These calculated values have been blurred a little, so none is exact

Formula & Symmetry & System & Functional & Remark & Fixed-charge binding energy (q = 0) [eV] \\
\hline
2H-WSe2 & P63/mmc & P occupying one Se site and P on the Se sublattice side by side & approximate HSE06 & P_Se–P_Se(0) has its parts in two layers & 0.19 \\